About these data: all values are estimated by a machine-learned model of the named method and are neither calculated nor measured. Some random noise has been added.

Estimated relaxed work of separation (impurity left on the energetically preferred surface) for Ni(001) on corundum-type Al2O3(11-20) with 0.58 ML of F between them (remark: not checked against measurements) (ML-r2SCAN): 1.8 J/m².
The work of separation (relaxed, with the impurity staying on whichever surface gives the lower energy) for a layer of Sn(100) on a substrate of OsB2(210) (ruthenium diboride structure) with N at an areal density of 1.7 nm^-2 sandwiched between them (remark: not checked against measurements), according to ML-r2SCAN, is about 1.3 J/m2.
Using ML-r2SCAN, we find that the relaxed work of separation (impurity left on the energetically preferred surface) for the CuPd(110)/In2O3(110) (bixbyite structure) interface after the addition of 1/3 ML of Cr (remark: not checked against measurements) is 2.3 J/m².
The ML-r2SCAN+rVV10 functional places the relaxed adhesion energy (work per area to split the interface, minimized over which surface keeps the impurity) for TiN(001)/ZrO2(-111) (baddeleyite structure) with 11.3 Cl atoms per square nanometre between film and substrate (remark: this method failed a lab check: a work of adhesion's change between two substrates) at 0.6 J/m2.
The entry for Pt(001) on α-cristobalite-type SiO2(101) with N at a dose of 1.2e15 cm^-2 between them (remark: not checked against measurements) records the ML-r2SCAN relaxed separation work as 0.0 J/m².
What does ML-r2SCAN give for the relaxed separation work (lower of the values for leaving the impurity on the film or on the substrate) of a layer of Bi(0001) on a substrate of NiSi2(110) (fluorite structure) with an amount of H equivalent to 2.14 ML sandwiched between them (remark: not checked against measurements)? about 0.2 J/m2.
Density functional theory with ML-r2SCAN+rVV10 puts the work of separation (relaxed, with the impurity staying on whichever surface gives the lower energy) for Pt3Sn(111) deposited over C at 4.9 atoms per nm² on SiO2(0001) (quartz structure) (remark: this method failed a lab check: a work of adhesion's change between two substrates) at 0.5 J/m2.
For Co(0001) on fluorite-type ThO2(111) with 1.1e15 atoms/cm² of S trapped beneath the film (remark: not checked against measurements), ML-r2SCAN gives the relaxed work of separation (impurity left on the energetically preferred surface) as about 0.0 J/m2.
We consider an interface holding 12.3 atoms of F per square nanometre between Na(110) and Ru-ended caesium chloride-type RuSi(111) (remark: this method has passed no lab check, and failed one on pairs that react), for which the ML-r2SCAN+rVV10 work of separation (relaxed separated slabs minus the joined interface, per unit area, with the impurity on its preferred side) is 1.41 J/m².
Note on the Bi(0001)/MnP-type PtSi(111) interface after the addition of S at a coverage of 3/4 ML (remark: not checked against measurements): work of separation after relaxation with ML-r2SCAN is 0.1 J/m².
The ML-r2SCAN+rVV10 number for the relaxed separation work of Ag(111) on Si-ended A15-type V3Si(111) with S impurities at 1.1e15 cm⁻² between them (remark: this method has passed no lab check, and failed one on pairs that react) is 0.78 J/m2.
Next is an interface holding 6.8 atoms of Cr per square nanometre between TiN(001) and Ru-ended caesium chloride-type RuSi(111) (remark: not checked against measurements), where ML-r2SCAN puts the work of separation at 2.8 J/m2.
For the relaxed work of separation (impurity left on the energetically preferred surface) for the Mg(0001)-on-ZrC(001) (rock salt structure) interface carrying 0.64 ML of Mn (remark: this method has passed no lab check, and failed one on pairs that react), the ML-r2SCAN+rVV10 value is 1.65 J/m².
Entry for NiAl(110) bonded to β-YF3-type YF3(010) with C at a dose of 7.2e14 cm^-2 in between (remark: this method failed a lab check: a work of adhesion's change between two substrates): ML-r2SCAN+rVV10 separation energy per unit area (after relaxation, impurity kept on the side that minimizes the energy) = 0.6 J/m².
Based on ML-r2SCAN+rVV10, the work of adhesion (energy per area to part the interface into relaxed surfaces, leaving the impurity where the energy is lower) for the Rh(111)/MnP-type PtSi(011) boundary decorated with B impurities at 1.9e14 cm⁻² (remark: this method has passed no lab check, and failed one on pairs that react) is estimated at 3.76 J/m².
The entry for the RuAl(110)/Al2O3(100) (β-gallia structure) interface after the addition of a sheet density of 5.1e14 P atoms per cm² (remark: this method failed a lab check: a work of adhesion's change between two substrates) records the ML-r2SCAN+rVV10 interfacial work of separation (both surfaces relaxed, impurity retained by the one that binds it more strongly) as 0.2 J/m².
At the ML-r2SCAN+rVV10 level, the interfacial work of separation for Pt(111) bonded to CaF2(111) (fluorite structure) with a sheet density of 1.2e15 N atoms per cm² in between (remark: this method failed a lab check: a work of adhesion's change between two substrates) is 0.4 J/m².
